Surrogate-model predictions for materials that may not exist (not simulated directly)

| Formula | Space group | Case | Functional | Result |
|---|---|---|---|---|
| magnesioferrite (MgFe2O4) | - | temperature: 300 | ML-DFT-r2SCAN | mean lattice thermal conductivity with one isotope of each element at 300 K by the Boltzmann equation in r2SCAN 20.1 W/(m K) |
| InGaAl2Sb4 | I-4 | temperature: 300 | ML-r²SCAN+rVV10 | mean lattice thermal conductivity with one isotope of each element at 300 K by the Boltzmann equation in r2SCAN 20.3 W/(m K) |
| Li2PbUO6 | P-421m | temperature: 300 | ML-DFT-r2SCAN | mean lattice thermal conductivity with one isotope of each element at 300 K by the Boltzmann equation in r2SCAN 3.8 W/(m K) |
| BiCa2SbO6 | R3 | absolute temperature 300 K | ML-DFT-r2SCAN | isotopically pure lattice thermal conductivity 3.5 W/(m K) |